Machine-learning estimates for materials that may not exist (not calculations)

Q: What does ML-r2SCAN give for the (511) surface of Mn2N5Ga (Cmmm)?
A: The work function is 4.63 eV.

Q: What does ML-PBEsol give for the (10-10) face of Sc1 Tc2 (#194)?
A: The work function is 3.63 eV.

Q: What does ML-r2SCAN give for the (130) surface of Zr3AsP (Cmcm)?
A: The work function is 3.70 eV.

Task: estimate the ML-r2SCAN result for the (11-20) face of Be1 Co3 Ge3 Ni2 (#193).
Answer: work function 4.79 eV

Task: estimate the ML-r2SCAN+rVV10 result for the (-211) face of Cd2 Li13 (#2).
Answer: work function 3.24 eV

Q: What does ML-r2SCAN give for the (110) surface of Si5Rh4Au6 (P42/n)?
A: The work function is 4.84 eV.

Task: estimate the ML-r2SCAN result for the (110) surface of IrGaGe (F-43m).
Answer: work function 4.72 eV

Q: What does ML-r2SCAN give for the (102) face of Ni1 Rh2 Se5 Si4 Tb2 (#62)?
A: The work function is 4.42 eV.

Task: estimate the ML-r2SCAN result for the (151) face of Al5 Ca1 Sr2 (#63).
Answer: work function 3.11 eV

Q: What does ML-r2SCAN give for the (101) face of H1 O8 Sr9 (#139)?
A: The work function is 2.71 eV.

Task: estimate the ML-r2SCAN result for the (001) face of Ca1 In2 Rh1 (#71).
Answer: work function 2.91 eV

Task: estimate the ML-r2SCAN+rVV10 result for the (001) face of In3 Mg1 Sc4 (#51).
Answer: work function 3.84 eV

Task: estimate the ML-r2SCAN+rVV10 result for the (311) surface of InSb (Fm-3m).
Answer: work function 4.52 eV

Task: estimate the ML-r2SCAN result for the (150) face of Cd1 Hf2 Sb1 (#63).
Answer: work function 4.08 eV

Q: What does ML-r2SCAN give for the (10-11) face of La1 Zn5 (#191)?
A: The work function is 4.04 eV.

Q: What does ML-r2SCAN+rVV10 give for the (100) face of Cu3 Mg3 Pt3 Sc1 Y2 (#216)?
A: The work function is 3.78 eV.